Within ML-r2SCAN+rVV10, monoclinic Bi2GaS4Br (C2/m, no. 12) is found to have a hole effective mass of 1.0 m_e. Fe in an interstitial position (Fe_i) in cubic La3Cu3Bi4 (I-43d, no. 220) was studied in an ML model of the study of a defect (r2SCAN+rVV10, against HSE06's band edges) (remark: further charges may be stable), where its E_form (mid-gap Fermi level, growth conditions favoring the defect) equals 2.9 eV. TaV2O8 (Cm) was studied in ML-r2SCAN+U and HSE06, where its high-frequency relative permittivity equals 4.4. Within ML-r2SCAN, trigonal La10N7 (P-31m, no. 162) is found to have a heat of formation of -1.3 eV per atom.